formula & symmetry & case & functional & result \\
\hline
BiSbO2Te & Pnma & - & ML-r2SCAN+D4 & incompressibility 40.3 GPa \\
K2Ac8Zr7In2NiTe22 & Cm & (20-1) surface & ML-DFT-PBEsol & surface energy σ 0.33 J m-2 \\